a LaAlO3/BaTi0.75Hf0.25O3 heterostructure on LaAl0.25Sc0.75O3(001) was studied in an ML model of a dielectric-dependent hybrid + spin-orbit coupling (remark: this method failed a lab check), where its conduction-band offset (BaHf0.25Ti0.75O3 minus LaAlO3) equals -1.86 eV.
Within ML-DFT (r2SCAN), TlLa5Se8 in I-4, tetragonal is found to have a total (electronic + ionic) dielectric constant of 26.6.
Within ML-hybrid DFT (HSE06), CaNiZr2O6 in C2/c is found to have a high-frequency dielectric constant of 3.82.
Within ML-hybrid DFT (HSE06), CaAuYSe3 in Cmcm, orthorhombic is found to have an estimated E_gap of 1.92 eV.